crystal	space group	case	theory	remark	result
(SnO$_{2}$)$_{0.758}$(In$_{2}$O$_{3}$)$_{0.099}$(WO$_{3}$)$_{0.143}$ glass	-	-	ML-r2SCAN with HSE06's shift	a learned potential made the glass; this method failed a lab check	predicted Tauc gap 2.96 eV
Sm$_{2}$Ir$_{3}$Sb$_{9}$(010) surface	Cmcm, no. 63	-	ML-r2SCAN meta-GGA	-	work function φ 4.41 eV
ordered MgSn$_{0.5}$Ge$_{0.5}$As$_{2}$	I$\bar{4}$, no. 82	Ge_Sn + Sn_Ge antisite pair, charge: 0	ML-r2SCAN meta-GGA	-	formation energy of a close antisite pair 0.07 eV
Rb$_{3}$AgO$_{2}$	P6$_{3}$/mmc, no. 194	substitutional F on the O site (FO)	ML-r2SCAN with HSE06 band edges	further charges may be stable	charge-state transition level (-1/0) referenced to the VBM 2.27 eV
Ga-doped Ag at 550 K	-	-	ML-r2SCAN meta-GGA	-	ΔG$_{seg}$ at grain boundaries -0.19 eV
crystalline Ir$_{3}$BaN$_{4}$/alumina	-	-	ML-r2SCAN meta-GGA	a learned potential made the glass	unrelaxed work of separation 1.46 J/m²
Sc$_{15}$Mn$_{3}$Al$_{12}$AgIr$_{5}$(113) surface	P4/mmm, no. 123	-	ML-BEEF-vdW, on RPBE's structures	-	energy of adsorption E$_{ad}$ of sulfur at the BEEF-vdW level -3.24 eV
SrLaInSeS3	Pmc21	-	ML-r2SCAN+rVV10	-	electron band mass 0.43 m0
Lu3SnC	Pm-3m	-	ML-r2SCAN, quasi-harmonic to first order	-	r²SCAN orientation-averaged coefficient of linear thermal expansion at room temperature 8.6 ppm/K
Pd$_{33}$Se$_{4}$	Amm2, no. 38	-	ML-HSE06 hybrid DFT	-	predicted bandgap 0.00 eV
K3LiCu2F9	P-3m1	-	ML-r2SCAN meta-GGA	-	predicted bandgap 0.00 eV
Sc$_{3}$V$_{8}$GaTe$_{16}$(101) surface	P2$_{1}$/m, no. 11	-	ML-r2SCAN meta-GGA	-	r2SCAN-calculated fluorine adsorption energy ΔE_F -1.62 eV
Na$_{2}$PbBaO$_{4}$	I$\bar{4}$m2, no. 119	-	ML-r2SCAN meta-GGA	-	formation enthalpy -1.76 eV atom⁻¹
amorphous Tm0.5Si0.5O0.39N0.91 on GaN	-	-	ML-r2SCAN with hybrid band edges	a learned potential made the glass; this method failed a lab check; 4f levels left out	conduction band offset (Tm$_{0.5}$Si$_{0.5}$O$_{0.39}$N$_{0.91}$ relative to GaN) 1.47 eV
SrSn$_{5}$	P6/mmm, no. 191	-	ML-r2SCAN meta-GGA	-	intrinsic resistivity at 300 K 30.5 micro-ohm cm
monolayer arsenene in contact with iridium oxide (110)	-	-	ML-r2SCAN+rVV10	-	unrelaxed work of separation W$_{sep}$ 2.10 J/m²